Predictions of a model fitted to DFT for known or invented materials:

Crystal; Space group; Method; α (VB spin splitting) [eV Å]
CNaO5Rb7S; P1, no. 1; ML-r²SCAN with spin–orbit coupling; 0.0632